Estimated by a model fitted to DFT

According to ML-DFT-HSE06, C on O's site next to P on Ga's site in beta-Ga2O3 [C2/m] (remark: shallow levels aren't counted) has a charge-state transition level (+1/0) referenced to the VBM of 2.87 eV.

At the ML-estimated DFT-HSE06 level, an antimony substitutional on aluminum paired with a carbon substitutional on aluminum in alpha-aluminum oxide (remark: shallow levels aren't counted) shows a charge-state transition level (+1/0) referenced to the VBM of 4.71 eV.

At the ML-estimated DFT-HSE06 level, Li on B's site next to Sb on B's site in h-BN [P63/mmc] (remark: shallow levels aren't counted) shows a charge-state transition level (+1/0) referenced to the VBM of 1.55 eV.

At the ML-DFT-HSE06 level, a tellurium substitutional on arsenic paired with a rhenium substitutional on gallium in zinc-blende gallium(III) arsenide (remark: shallow levels aren't counted) shows a charge-state transition level (+2/+1) referenced to the VBM of 0.18 eV.

At the estimated DFT-HSE06 level, the iron interstitial paired with a carbon substitutional on silicon in β-silicon nitride (remark: shallow levels aren't counted) shows a charge-state transition level (+2/+1) referenced to the VBM of 1.17 eV.

According to surrogate DFT-HSE06, an yttrium substitutional on germanium paired with an arsenic substitutional on oxygen in α-quartz germania [P3₁21] (remark: shallow levels aren't counted) has a charge-state transition level (+3/+2) referenced to the VBM of 1.31 eV.

According to estimated DFT-HSE06, interstitial F next to interstitial Li in 4H-SiC [P63mc] (remark: shallow levels aren't counted) has a charge-state transition level (+2/0) referenced to the VBM of 0.56 eV.

According to ML-predicted DFT-HSE06, the lithium interstitial paired with the copper interstitial in monoclinic ordered Hf₀.₅Zr₀.₅O₂ [Pc] (an ordered alloy) (remark: shallow levels aren't counted) has a charge-state transition level (+3/+2) referenced to the VBM of 2.11 eV.

According to estimated DFT-HSE06, a sodium substitutional on gallium paired with a boron substitutional on gallium in CuAu-I ordered In₀.₅Ga₀.₅As [P-4m2] (an ordered alloy) (remark: shallow levels aren't counted) has a charge-state transition level (-1/-2) referenced to the VBM of 0.3 eV.

According to ML-DFT-HSE06, Nb on B's site next to Te on As's site in cubic BAs [F-43m] (remark: shallow levels aren't counted) has a charge-state transition level (+2/+1) referenced to the VBM of 0.4 eV.

At the estimated DFT-HSE06 level, the copper interstitial paired with a nitrogen substitutional on oxygen in monoclinic zirconium dioxide [P2₁/c] (remark: shallow levels aren't counted) shows a charge-state transition level (+1/0) referenced to the VBM of 2.54 eV.

According to ML-estimated DFT-HSE06, an indium substitutional on yttrium paired with a gallium substitutional on yttrium in bixbyite yttria (remark: shallow levels aren't counted) has a charge-state transition level (0/-2) referenced to the VBM of 5.02 eV.

According to ML-DFT-HSE06, a carbon substitutional on tin paired with an arsenic substitutional on oxygen in alpha-stannous oxide [P4/nmm] (remark: shallow levels aren't counted) has a charge-state transition level (+2/+1) referenced to the VBM of 0.05 eV.

According to ML-predicted DFT-HSE06, the lithium interstitial paired with substitutional palladium in silicon-I (remark: shallow levels aren't counted) has a charge-state transition level (0/-1) referenced to the VBM of 0.92 eV.

At the estimated DFT-HSE06 level, an oxygen substitutional on sulfur paired with a gallium substitutional on sulfur in 2H-tungsten disulphide (remark: shallow levels aren't counted) shows a charge-state transition level (-1/-2) referenced to the VBM of 1.3 eV.

According to ML-predicted DFT-HSE06, a germanium substitutional on tungsten paired with a germanium substitutional on tungsten in 2H-tungsten diselenide (remark: shallow levels aren't counted) has a charge-state transition level (0/-1) referenced to the VBM of 0.27 eV.

According to ML-DFT-HSE06, the hydrogen interstitial paired with a scandium substitutional on aluminum in zinc-blende aluminum arsenide [F-43m] (remark: shallow levels aren't counted) has a charge-state transition level (+1/-1) referenced to the VBM of 1.04 eV.

At the ML-DFT-HSE06 level, Be on Cu's site next to a vacancy of O in Cu2O [Pn-3m] (remark: shallow levels aren't counted) shows a charge-state transition level (0/-1) referenced to the VBM of 1.87 eV.

At the estimated DFT-HSE06 level, a missing oxygen atom paired with a molybdenum substitutional on hafnium in m-hafnia (remark: shallow levels aren't counted) shows a charge-state transition level (+4/+3) referenced to the VBM of 1.99 eV.

According to ML-predicted DFT-HSE06, a carbon self-interstitial paired with substitutional zinc in diamond (carbon) (remark: shallow levels aren't counted) has a charge-state transition level (0/-1) referenced to the VBM of 3.05 eV.

At the surrogate DFT-HSE06 level, a niobium substitutional on calcium paired with a niobium substitutional on calcium in α-calcium fluoride (remark: shallow levels aren't counted) shows a charge-state transition level (0/-1) referenced to the VBM of 8.33 eV.

According to ML-predicted DFT-HSE06, the vanadium interstitial paired with the oxygen interstitial in diamond-cubic germanium (remark: shallow levels aren't counted) has a charge-state transition level (+2/+1) referenced to the VBM of 0.11 eV.

At the estimated DFT-HSE06 level, an yttrium substitutional on molybdenum paired with a carbon substitutional on molybdenum in 2H-molybdenum disulphide (remark: shallow levels aren't counted) shows a charge-state transition level (-2/-3) referenced to the VBM of 1.1 eV.

According to ML-predicted DFT-HSE06, a tungsten substitutional on gallium paired with a tin substitutional on gallium in α-gallium(III) nitride (remark: shallow levels aren't counted) has a charge-state transition level (+3/+2) referenced to the VBM of 1.38 eV.

At the surrogate DFT-HSE06 level, the chlorine interstitial paired with a magnesium substitutional on aluminum in wurtzite aluminum nitride [P6₃mc] (remark: shallow levels aren't counted) shows a charge-state transition level (0/-1) referenced to the VBM of 3.74 eV.

At the surrogate DFT-HSE06 level, an yttrium substitutional on hafnium paired with a fluorine substitutional on oxygen in hafnon (hafnium orthosilicate) (remark: shallow levels aren't counted) shows a charge-state transition level (0/-2) referenced to the VBM of 5.91 eV.

According to ML-estimated DFT-HSE06, a rhenium substitutional on zinc paired with a rhenium substitutional on zinc in wurtzite zinc(II) oxide [P6₃mc] (remark: shallow levels aren't counted) has a charge-state transition level (+5/+4) referenced to the VBM of 0.4 eV.

According to ML-estimated DFT-HSE06, Al on La's site next to interstitial Be in hexagonal La2O3 [P-3m1] (remark: shallow levels aren't counted) has a charge-state transition level (+2/0) referenced to the VBM of 4.05 eV.

At the ML-predicted DFT-HSE06 level, a tungsten substitutional on indium paired with a sulfur substitutional on oxygen in bixbyite indium(III) oxide [Ia-3] (remark: shallow levels aren't counted) shows a charge-state transition level (+7/+5) referenced to the VBM of 0.06 eV.

At the ML-DFT-HSE06 level, the hydrogen interstitial paired with a carbon substitutional on selenium in zinc-blende ZnSe [F-43m] (remark: shallow levels aren't counted) shows a charge-state transition level (+1/0) referenced to the VBM of 0.16 eV.

According to ML-DFT-HSE06, a molybdenum substitutional on tin paired with a barium substitutional on tin in cassiterite (stannic oxide) (remark: shallow levels aren't counted) has a charge-state transition level (+1/0) referenced to the VBM of 0.67 eV.

According to ML-predicted DFT-HSE06, a zirconium substitutional on indium paired with a tantalum substitutional on indium in zinc-blende indium(III) phosphide [F-43m] (remark: shallow levels aren't counted) has a charge-state transition level (+3/+2) referenced to the VBM of 0.68 eV.